# Machine-learning estimates for known or invented materials

* amorphous Al0.52Ti0.29Ta0.19O1.835: ML-r2SCAN+rVV10 (remark: a learned potential made the glass) elastic modulus 132 GPa
* amorphous Si0.59B0.21H0.2 (ρ = 2.759 g/cm³): ML-r2SCAN+rVV10 (remark: a learned potential made the glass) elastic modulus 167 GPa
* amorphous Ge31Sb17Ag10Te42: ML-r2SCAN+rVV10 (remark: a learned potential made the glass) elastic modulus 31.9 GPa
* amorphous Hf0.66Nb0.17Y0.12Ta0.05O2.05: ML-r2SCAN+rVV10 (remark: a learned potential made the glass) elastic modulus 132 GPa
* amorphous B27Co13Fe60: ML-DFT (r2SCAN) (remark: a learned potential made the glass; the modulus is about 15% above a fully relaxed glass's) elastic modulus 196 GPa
* amorphous Co49Fe43Ta8: ML-DFT (r2SCAN) (remark: a learned potential made the glass; the modulus is about 15% above a fully relaxed glass's) elastic modulus 162 GPa
* amorphous As24Ge26Se50: ML-r2SCAN+rVV10 (remark: a learned potential made the glass) elastic modulus 20.9 GPa
* amorphous H22N27Si6Ta45 (ρ = 2.803 g/cm³): ML-r2SCAN+rVV10 (remark: a learned potential made the glass) elastic modulus 293 GPa
* amorphous Hf0.77La0.13Si0.1O1.935: ML-r2SCAN+rVV10 (remark: a learned potential made the glass) elastic modulus 128 GPa
* amorphous Sn4Se96: ML-r2SCAN+rVV10 (remark: a learned potential made the glass) elastic modulus 11.8 GPa
* amorphous Si71Ta18P11: ML-DFT (r2SCAN) (remark: a learned potential made the glass; the modulus is about 15% above a fully relaxed glass's) elastic modulus 120 GPa
* amorphous Al16Se84: ML-r2SCAN+rVV10 (remark: a learned potential made the glass) elastic modulus 15.8 GPa
* amorphous Si0.68Zr0.22Al0.07Sr0.03O1.935: ML-r2SCAN+rVV10 (remark: a learned potential made the glass) elastic modulus 71 GPa
* amorphous Si66B18Al16 oxide: ML-r2SCAN+rVV10 (remark: a learned potential made the glass) elastic modulus 61 GPa
* amorphous Ge47Sb13Te29Se11: ML-r2SCAN+rVV10 (remark: a learned potential made the glass) elastic modulus 33.8 GPa
* amorphous Ta0.6Bi0.24Nb0.16O2.26: ML-r2SCAN+rVV10 (remark: a learned potential made the glass) elastic modulus 76 GPa
* amorphous Ga0.57Sn0.43O1.715: ML-r2SCAN+rVV10 (remark: a learned potential made the glass) elastic modulus 130 GPa
* amorphous Zn0.76Ga0.11Al0.09Hf0.04O1.14: ML-r2SCAN+rVV10 (remark: a learned potential made the glass) elastic modulus 97 GPa
* amorphous C85H15 at 3.070 g/cm³: ML-r2SCAN+rVV10 (remark: a learned potential made the glass) elastic modulus 685 GPa
* amorphous Mg44S56: ML-r2SCAN+rVV10 (remark: a learned potential made the glass) elastic modulus 54 GPa
* amorphous Nb0.41Sn0.21Al0.2La0.18O2.015: ML-r2SCAN+rVV10 (remark: a learned potential made the glass) elastic modulus 97 GPa
* amorphous Fe65Nb20Te15: ML-DFT (r2SCAN) (remark: a learned potential made the glass; the modulus is about 15% above a fully relaxed glass's) elastic modulus 100 GPa
* amorphous In18Sb18Te64: ML-r2SCAN+rVV10 (remark: a learned potential made the glass) elastic modulus 22.5 GPa
* amorphous Co78Si12N10 oxide: ML-r2SCAN+rVV10 (remark: a learned potential made the glass) elastic modulus 89 GPa
* amorphous Zr54Pb32Si14 oxide: ML-r2SCAN+rVV10 (remark: a learned potential made the glass) elastic modulus 71 GPa
* amorphous Fe13Ni40Cr28Nb19: ML-DFT (r2SCAN) (remark: a learned potential made the glass; the modulus is about 15% above a fully relaxed glass's) elastic modulus 128 GPa
* amorphous Hf0.44Nb0.26Ti0.25Si0.05OxNy (N/(N+O) = 0.28): ML-r2SCAN+rVV10 (remark: a learned potential made the glass) elastic modulus 144 GPa
* amorphous Si66Zr34 (ρ = 2.591 g/cm³): ML-r2SCAN+rVV10 (remark: a learned potential made the glass) elastic modulus 140 GPa
* amorphous Ge16N21Sb23Te40: ML-r2SCAN+rVV10 (remark: a learned potential made the glass) elastic modulus 27.6 GPa
* amorphous Pb73Sr27: ML-r2SCAN+rVV10 (remark: a learned potential made the glass) elastic modulus 30.0 GPa
* amorphous Si43Al36Y21 oxide: ML-r2SCAN+rVV10 (remark: a learned potential made the glass) elastic modulus 96 GPa
* amorphous Sr41Si35Al24 oxide: ML-r2SCAN+rVV10 (remark: a learned potential made the glass) elastic modulus 68 GPa